Estimates for ideal, clean interfaces

1. Pb(001) on TaN(001) (rock salt structure): estimated r2SCAN+rVV10 (remark: this method has passed no lab check, and failed one on pairs that react) interfacial cleavage energy 1.02 J/m^2
2. cubic CuAu3(110)/SiO2(100) (P41212): estimated r2SCAN+rVV10 (remark: this method failed a lab check: work of separation) work of separation (WoS) 1.71 J/m^2
3. I-42d CuPN2(101) on Fm-3m CaS(100): estimated r2SCAN+rVV10 work of separation (WoS) 1.28 J/m^2
4. rhombohedral PtCoO2(11-20)/cubic Ag(110): estimated r2SCAN+rVV10 work of separation (WoS) 1.72 J/m^2
5. orthorhombic LaGaO3(100)/cubic Na2S(110): estimated r2SCAN+rVV10 work of separation (WoS) 0.98 J/m^2
6. tetragonal In(101)/tetragonal Co2B(101): estimated r2SCAN+rVV10 work of separation (WoS) 2.44 J/m^2
7. Fm-3m Ir(100) on F-43m LiAlSi(110): estimated r2SCAN+rVV10 (remark: this method failed a lab check: work of separation) work of separation (WoS) 4.92 J/m^2
8. tetragonal CoPt(001)/tetragonal Y2BiO2(101): estimated r2SCAN+rVV10 work of separation (WoS) 2.07 J/m^2
9. orthorhombic K2PtS2(011)/orthorhombic LaOS(110): estimated r2SCAN+rVV10 work of separation (WoS) 0.92 J/m^2
10. tetragonal MoO2(101)/tetragonal Pd4S(100): estimated r2SCAN+rVV10 work of separation (WoS) 2.35 J/m^2
11. cubic PaN(100)/orthorhombic Zr2Se(110): estimated r2SCAN+rVV10 work of separation (WoS) 2.69 J/m^2
12. Pm-3m MgAu(111) on I4/mmm Mn2Au(001): estimated r2SCAN+rVV10 work of separation (WoS) 2.39 J/m^2
13. cubic HfMo2(100)/rhombohedral Cs2O(0001): estimated r2SCAN+rVV10 (remark: this method failed a lab check: work of separation) work of separation (WoS) 0.68 J/m^2
14. cubic ScS(100)/hexagonal TaGe2(0001): estimated r2SCAN+rVV10 work of separation (WoS) 1.74 J/m^2
15. SnSe(010) (Cmcm)/tetragonal Na2HgO2(001): estimated r2SCAN+rVV10 work of separation (WoS) 0.33 J/m^2
16. Pm-3m TmIn3(110) on Immm CsS(011): estimated r2SCAN+rVV10 (remark: this method failed a lab check: work of separation) work of separation (WoS) 0.67 J/m^2
17. tetragonal NbRu(110)/cubic CoSi(100): estimated r2SCAN+rVV10 work of separation (WoS) 4.52 J/m^2
18. hexagonal Re(0001)/cubic LaS(100): estimated r2SCAN+rVV10 work of separation (WoS) 2.03 J/m^2
19. monoclinic NbSe3(10-1)/cubic YAg(110): estimated r2SCAN+rVV10 work of separation (WoS) 2.15 J/m^2
20. hexagonal Pd2Si(11-21)/orthorhombic GeSe(100): estimated r2SCAN+rVV10 (remark: this method failed a lab check: work of separation) work of separation (WoS) 0.88 J/m^2
21. cubic PtAl(111)/cubic Cu(111): estimated r2SCAN+rVV10 work of separation (WoS) 3.21 J/m^2
22. cubic Au(100)/trigonal PdTe2(0001): estimated r2SCAN+rVV10 work of separation (WoS) 1.45 J/m^2
23. V(110) on Si3N4(10−10) (α-silicon nitride structure): estimated r2SCAN+rVV10 (remark: this method failed its lab check) interfacial cleavage energy 3.52 J/m^2
24. cubic TlBr(110)/tetragonal ZnGeP2(101): estimated r2SCAN+rVV10 work of separation (WoS) 0.6 J/m^2
25. Fm-3m Ag(110) on Pnnm RuP2(010): estimated r2SCAN+rVV10 (remark: this method failed a lab check: work of separation) work of separation (WoS) 1.74 J/m^2
26. Immm V3B4(001) on Fm-3m HfO2(111): estimated r2SCAN+rVV10 (remark: this method failed a lab check: work of separation) work of separation (WoS) 2.3 J/m^2
27. I4/mmm Hf3Te2(001) on I4mm Pb2ZrTiO6(110) [perovskite (100)]: estimated r2SCAN+rVV10 (remark: this method failed a lab check: work of separation) work of separation (WoS) 0.43 J/m^2
28. cubic Au(111)/tetragonal Ta3B2(110): estimated r2SCAN+rVV10 work of separation (WoS) 4.17 J/m^2
29. tetragonal CuAlTe2(110)/cubic Si(111): estimated r2SCAN+rVV10 work of separation (WoS) 1.59 J/m^2
30. tetragonal Gd2BiO2(101)/TiSi2(111) (Fddd): estimated r2SCAN+rVV10 work of separation (WoS) 1.2 J/m^2
31. I4/mcm Zr2Si(001) on Im-3m Na(110): estimated r2SCAN+rVV10 work of separation (WoS) 1.25 J/m^2
32. P63/mmc Co(10-11) on R-3m PdCoO2(0001): estimated r2SCAN+rVV10 work of separation (WoS) 4.66 J/m^2